Task: estimate the ML-r²SCAN result for triclinic VGdSrO<sub>5</sub> [P-1] (remark: without LO-TO splitting).
Answer: highest phonon wavenumber at q = 0 (without LO–TO splitting) 886 cm-1

Q: What does ML-RPBE give for a (10-10)-oriented hexagonal Nb<sub>4</sub>Ti<sub>4</sub>RbP<sub>2</sub>N<sub>7</sub> surface [P6<sub>3</sub>/mmc]?
A: The adsorption energy of atomic nitrogen at the GGA-RPBE level is -0.8 eV.